Estimated by a model fitted to DFT

1. IrF3(01-12) with a c-BN(110) overlayer: ML-predicted r²SCAN+rVV10 work of separation 1.54 J/m^2
2. P6/mmm HfB2(11-20) on Pca21 Bi2MoO6(100): ML-predicted r²SCAN+rVV10 (remark: this method failed a lab check: work of separation) work of separation 2.34 J/m^2
3. Pt(001)/MoC(10−11) (tungsten carbide structure) stack: ML-predicted r²SCAN+rVV10 (remark: this method has passed no lab check, and failed one on pairs that react) work of separation 4.87 J/m^2
4. Sr2NBr(10-14) with an Ar(111) overlayer: ML-predicted r²SCAN+rVV10 work of separation 0.14 J/m^2
5. NiB(010) with a MnGa(001) overlayer: ML-predicted r²SCAN+rVV10 work of separation 3.5 J/m^2
6. Cu3Sn(021) with an YSi(001) overlayer: ML-predicted r²SCAN+rVV10 work of separation 2.09 J/m^2
7. Mo3Te4(01-12) with a BaNbO3(110) overlayer: ML-predicted r²SCAN+rVV10 work of separation 0.99 J/m^2
8. Fd-3m LaRh2(110) on Pm-3m ScPd3(110): ML-predicted r²SCAN+rVV10 work of separation 3.86 J/m^2